# Machine-learning estimates for possibly hypothetical materials (not first-principles results)

compound	space group	functional	bulk modulus K [GPa]
Ac2InGe2TeS	Cmmm	ML-r²SCAN+rVV10	58
ErNi6Ge2Ir5Pt9	Cmmm	ML-DFT (r2SCAN)	242
RuScAg2O5	Cc	ML-DFT (r2SCAN)	131
CrGaAs2O8	C2/m	ML-r²SCAN+U	112
SnScO2H	Cm	ML-DFT (r2SCAN)	50
Zn11Sc2Li2GeS16	P-1	ML-DFT (r2SCAN)	64
Ir4WSb	I4/mmm	ML-DFT (r2SCAN)	118
OsRu2Zr3P3	Pnma	ML-r²SCAN+rVV10	233